Surrogate-model predictions

| Compound | Case | Method | Result |
|---|---|---|---|
| HfSiO4 | +3 state of interstitial Mn atoms, zircon-type | surrogate r2SCAN | kinetic barrier to long-range diffusion 0.63 eV |
| quartz-type GeO2 | Cr_i in the +4 charge state | ML-predicted r2SCAN | activation energy for migration 1.08 eV |
| Sc2O3 | Ni(i) carrying total charge +1, bixbyite | ML-HSE06 | long-range migration barrier 1.2 eV |
| θ-Al2O3 | C on interstitial sites in the +2 charge state | estimated HSE06 | hopping barrier for long-range diffusion 1.26 eV |